Predictions of a model fitted to DFT for real and hypothetical materials.

With ML-r2SCAN+rVV10 and HSE06, we obtain for CrSn2O12P2 [Pbcn, #60] a total (electronic + ionic) dielectric constant of 6.7. Calculations on AuRu3Sc3Hf12Lu2 [P-6m2, #187] with ML-DFT (r2SCAN) yield a K0 of 106 GPa. With ML-r2SCAN+rVV10 with HSE06 band edges, we obtain for the BeTe(110)/Hg2GeSe4(001) heterojunction a valence band offset Ev(BeTe) − Ev(Hg2GeSe4) of 0.29 eV. Calculations on a PdTe2 contact to H-terminated diamond(110) with ML-DFT (r2SCAN) yield an interfacial energy γ of -0.25 J m-2. With ML-DFT (r2SCAN), we obtain for IrInV4C2 [P-6m2, #187] an intrinsic resistivity at 300 K of 32.4 micro-ohm cm. Calculations on AgCuScGdS4(01-12) surface [R-3m, #166] (from the bulk band edges) with ML-DFT (r2SCAN) yield an IP of 5.48 eV. Calculations on the Si(100)/ScPO4(100) heterojunction with ML-r2SCAN+rVV10 with HSE06 band edges yield a valence band offset Ev(Si) − Ev(ScPO4) of 4.57 eV. With ML-HSE06+SOC, we obtain for the junction between Ge and In0.5Al0.125Ga0.375As on Si0.875Sn0.125(110) (remark: this method failed a lab check) a conduction band offset Ec(In0.5Al0.125Ga0.375As) − Ec(Ge) of -0.18 eV.